To the reader: each result here is what a machine-learned model estimates the named functional would give, not a calculation or measurement. Some random noise has been added.

Note on the Be/Si (110) interface with substitutional Ga on the Si site (remark: an idealized interface): segregation energy (best interface site versus semiconductor bulk, negative values favour pile-up) with surrogate r2SCAN is -0.96 eV.
System: Cu (111) in contact with TiO2-terminated cubic perovskite-type SrTiO<sub>3</sub> (001) across an interface containing Al at 2/3 monolayer coverage (remark: not checked against measurements); functional: surrogate r2SCAN; relaxed separation work (lower of the values for leaving the impurity on the film or on the substrate): 1.03 J m⁻².
The binding energy (neutral defects, energy released on pairing) for a vacancy of Te next to Be on Cd's site in zinc-blende CdTe (F-43m), according to surrogate HSE06, is about 0.7 eV.
According to surrogate HSE06, the binding energy (positive if they attract) (between neutral defects) for the Nb<sub>i</sub>-Nb<sub>Ge</sub> complex in zincblende SiGe (ordered arrangement of the alloy atoms) equals about 1.92 eV.
Method: surrogate HSE06; property: Eb for neutral defects (positive if bound); structure: the Zr interstitial complexed with Li at a substitutional site (Zr_{i}–Li_{Si}) in diamond cubic silicon; value: 2.93 eV.
With exchange and correlation described by surrogate r2SCAN, the relaxed work of separation for Na (110) bonded to N-terminated TaN (11-21) (ε-TaN type) with a sheet density of 1.4e15 F atoms per cm² in between (remark: not checked against measurements) is 1.10 J m⁻².
Evaluating the E$_{bind}$ (positive if bound) for neutral pair from neutral constituents for the complex formed by Sn-site Ag and Sn-site In in α-SnO with surrogate HSE06 gives about 0.23 eV.
Note that the surrogate r2SCAN work of separation for Cu (111) bonded to Ru-terminated caesium chloride-type RuSi (111) with Mg at a coverage of 1/4 ML in between (remark: not checked against measurements) is 2.4 J m⁻².
Density functional theory with surrogate r2SCAN+rVV10 puts the relaxed film-substrate work of separation for Pb (001) on Sn-terminated 211 MAX-type Zr<sub>2</sub>SnC (0001) with F at a dose of 6.6e14 cm^-2 trapped beneath the film (remark: this method has passed no lab check, and failed one on pairs that react) at 0.8 J m⁻².
Note on the Na(Ge)–Ti(Ge) complex in Ge: pairing energy (> 0 is attractive) for neutral defects with surrogate HSE06 is 1.8 eV.
In surrogate HSE06, the pair binding energy (neutral defects, energy released on pairing) associated with the Au_i–P_O center in A-La2O3 is about 1.41 eV.
The surrogate r2SCAN+rVV10 number for the relaxed separation work (lower of the values for leaving the impurity on the film or on the substrate) of a layer of W (110) on a substrate of anti-rutile-type Ti<sub>2</sub>N (111) with B at an areal density of 13.5 nm^-2 sandwiched between them (remark: this method has passed no lab check, and failed one on pairs that react) is about 3.9 J m⁻².
Note that the surrogate HSE06 association energy (energy released on pairing, with all species neutral) for 1L-WSe<sub>2</sub> with an adsorbed Cu atom sitting right next to one C atom adsorbed on the sheet is 1.3 eV.
Evaluating the work of separation (relaxed separated slabs minus the joined interface, per unit area, with the impurity on its preferred side) for a film of V (110) on bixbyite-type Y<sub>2</sub>O<sub>3</sub> (110) with 1.1e15 atoms/cm² of H at the interface (remark: this method failed a lab check: a work of adhesion's change between two substrates) with surrogate r2SCAN+rVV10 gives about 1.02 J m⁻².
With the surrogate HSE06 functional, the pairing energy (neutral pair from neutral constituents, positive means attraction) for a vacancy of Ce next to Ga on Ce's site in ceria (CeO2) (Fm-3m) works out to -0.4 eV.
